Learned estimates of DFT results for materials that may not exist (not calculations):

Formula	Space group	System	Method	Remark	Result
BiOI monolayer/RuAl(110)	-	-	ML-r2SCAN+rVV10 with HSE06 band edges	this method failed a lab check	n-type Schottky barrier height -0.5 eV
monolayer GaSe on Ga(010)	-	-	ML-r2SCAN+rVV10 with HSE06 band edges	this method failed a lab check	n-type Schottky barrier height 1.0 eV
amorphous Fe71Ti14Zr15 alloy	-	-	ML-r²SCAN	a learned potential made the glass; the modulus is about 15% above a fully relaxed glass's	Young's modulus E 116 GPa
bismuth	R-3m	isolated Mg solute atom	ML-r2SCAN+rVV10	-	enthalpy of solution from the pure element 0.4 eV